# Approximate values from a learned model for known or invented materials

Calculations on AlBiC₂Sc₄ (P-6m2, No. 187) with ML-r²SCAN yield a reflectance (λ = 633 nm) of 52 %.
Calculations on Ag₂Bi₂Pd (R-3m, No. 166) with ML-r²SCAN yield a reflectance (λ = 633 nm) of 66 %.
With ML-r²SCAN, we obtain for Au₂Ga₄MgPt₃ (P-4m2, No. 115) a reflectance (λ = 633 nm) of 67 %.
Calculations on HfNOTa (R3m, No. 160) with ML-r²SCAN yield a reflectance (λ = 633 nm) of 58 %.
With ML-r²SCAN, we obtain for In₃NiSi₂Y₃ (P-62m, No. 189) a reflectance (λ = 633 nm) of 50 %.
Calculations on Co₂GaLa₂ (C2/c, No. 15) with ML-r²SCAN yield a reflectance (λ = 633 nm) of 59 %.
Calculations on Au₈MgPt₂ (C2/m, No. 12) with ML-r²SCAN yield a reflectance (λ = 633 nm) of 62 %.
With ML-r²SCAN, we obtain for Nb₄PS₄ (I4/mcm, No. 140) a reflectance (λ = 633 nm) of 49 %.
With ML-r²SCAN, we obtain for Al₂Cu₄ScY (P-6m2, No. 187) a reflectance (λ = 633 nm) of 48 %.
Calculations on La₃S₄ (I-43d, No. 220) with ML-r2SCAN+rVV10 yield a reflectance (λ = 633 nm) of 17 %.
Calculations on B₄NbY (P6/mmm, No. 191) with ML-r²SCAN yield a reflectance (λ = 633 nm) of 55 %.
With ML-r²SCAN, we obtain for HfSn₂Ti (Fm-3m, No. 225) a reflectance (λ = 633 nm) of 49 %.
Calculations on Hf5Ni4Al (P4/mmm) with ML-r²SCAN yield a reflectance (λ = 633 nm) of 52 %.
With ML-r²SCAN, we obtain for Y3Zr9Zn4Pd12Pt4 (R-3m) a reflectance (λ = 633 nm) of 53 %.
With ML-r²SCAN, we obtain for LaMgTiSb2 (P63mc) a reflectance (λ = 633 nm) of 39 %.
With ML-r²SCAN, we obtain for Au₃Ga₄La₂Zr (P-4m2, No. 115) a reflectance (λ = 633 nm) of 56 %.
Calculations on EuFeSi (P4/nmm, No. 129) with ML-r²SCAN yield a reflectance (λ = 633 nm) of 46 %.
Calculations on Ag₂NaSiTe₈Y₃ (R-3m, No. 166) with ML-r2SCAN+rVV10 yield a reflectance (λ = 633 nm) of 29 %.
Calculations on Al₄Au₄BiGaGe₅Mn₅ (P-62m, No. 189) with ML-r²SCAN yield a reflectance (λ = 633 nm) of 59 %.
Calculations on Al₇PdRu₂Sc₅ (Pm-3m, No. 221) with ML-r²SCAN yield a reflectance (λ = 633 nm) of 53 %.
Calculations on Bi₃Ga₇ (Cmmm, No. 65) with ML-r2SCAN+rVV10 yield a reflectance (λ = 633 nm) of 82 %.
With ML-r²SCAN, we obtain for Cr₂RhSc₈ (C2/m, No. 12) a reflectance (λ = 633 nm) of 51 %.
With ML-r²SCAN, we obtain for Au₄Mg₄RuSm (R3m, No. 160) a reflectance (λ = 633 nm) of 63 %.
Calculations on FeLa₄O₂Te₂ (Pmmm, No. 47) with ML-r2SCAN+rVV10 yield a reflectance (λ = 633 nm) of 29 %.